crystal & space group & case & functional & remark & result \\
\hline
Co$_{4}$Al$_{13}$(11$\bar{2}$) slab & C2/m & - & ML-DFT (r2SCAN) & - & electron work function 4.35 eV \\
Zn3MoN4 & Pmn21 & interstitial N & ML-hybrid DFT (HSE06) & further charges may be stable & charge-state transition level (0/1+) referenced to the VBM 1.46 eV \\
HfZrO4 & P-4m2 & H on O's site, in the growth that favours it most & ML-r²SCAN with HSE06 band edges & further charges may be stable & defect formation energy E^f for a mid-gap Fermi level -0.32 eV \\
GaN/Ge$_{0.9}$Sr$_{0.1}$O$_{1.9}$ interface & - & - & ML-r²SCAN with hybrid band edges & a learned potential made the glass; this method failed a lab check & electron injection barrier 1.00 eV \\
KIr$_{2}$Ge$_{2}$ & I4/mmm & - & ML-DFT (r2SCAN) & - & shear modulus G 39.0 GPa \\
ZnHfAs$_{2}$O$_{6}$ & P1 & - & ML-hybrid DFT (HSE06) & - & electronic contribution to the dielectric constant 3.47 \\
Ba$_{3}$Sr$_{3}$PdBr$_{14}$ & P2$_{1}$/c & - & ML-r²SCAN+rVV10 & - & ΔE$_{f}$ -2.18 eV per atom \\
FeZr$_{3}$ & P$\bar{6}$m2 & - & ML-DFT (r2SCAN) & - & Drude plasma energy ħΩ_p 2.87 eV \\
Mg$_{5}$Pd$_{6}$Ag$_{4}$Si$_{16}$(211) slab & F$\bar{4}$3m & - & ML-DFT (r2SCAN) & - & specific surface energy 0.99 J/m2 \\
NbCuAl(120) slab & Amm2 & - & ML-DFT (r2SCAN) & - & specific surface energy 2.28 J/m2 \\
ZnTe (110) (F$\bar{4}$3m) grown on RbTmO$_{2}$ (0001) (R$\bar{3}$m) & - & - & ML-r²SCAN+rVV10 with HSE06 band edges & 4f levels left out & valence band discontinuity ΔE$_{v}$ (positive if higher in ZnTe) -1.26 eV \\
a-Sn-S-Co (41 at.% S and 11 at.% Co, balance Sn) & - & - & ML-r²SCAN+rVV10 & a learned potential made the glass & mass density 5.03 g/cm^3 \\
Cs$_{2}$NiSiTe$_{4}$(112) slab & C2/c & from the bulk band edges & ML-hybrid DFT (HSE06) & - & valence band maximum below the vacuum level 4.67 eV \\
Cu3O3Se & R-3 & - & ML-DFT (r2SCAN) & - & ΔE$_{f}$ -0.54 eV per atom \\
TiRhIn & P4/mmm & - & ML-DFT (r2SCAN) & - & shear modulus G 59 GPa \\
HgAs4 & P41212 & - & ML-DFT (r2SCAN) & - & electronic contribution to the dielectric constant 15.3 \\